Machine-learning estimates, not calculations

surrogate r2SCAN+rVV10 predicts that the wolframite-type InTaO4(−111)/Pd(111) interface (remark: this method failed a lab check: a work of adhesion's change between two substrates) has a W_sep of 1.3 J m-2. surrogate r2SCAN+rVV10 gives cubic Rh(110)/tetragonal AgAuF4(100) (remark: this method failed a lab check: work of separation) a W_sep of 1.8 J m-2. surrogate r2SCAN+rVV10 gives TaN(11-20) (P-62m)/orthorhombic Ba5Sb4(100) (remark: this method failed a lab check: work of separation) a W_sep of 1.3 J m-2. surrogate r2SCAN+rVV10 gives the N-terminated ε-Fe2N-type Ta2N(11−21)/Na(110) interface (remark: this method has passed no lab check, and failed one on pairs that react) a W_sep of 1 J m-2. surrogate r2SCAN+rVV10 predicts that tetragonal Pa(110)/cubic ScRh3(111) has a W_sep of 5 J m-2. surrogate r2SCAN+rVV10 gives P6/mmm SrPd5(0001) on I4/mmm Sr2TiO4(001) (remark: this method failed a lab check: work of separation) a W_sep of 1.2 J m-2. surrogate r2SCAN+rVV10 gives cubic VFeSb(100)/cubic LiI(110) a W_sep of 0.7 J m-2. surrogate r2SCAN+rVV10 gives I4/mmm La2BiO2(101) on I4/mcm Ta2Si(101) a W_sep of 1.9 J m-2.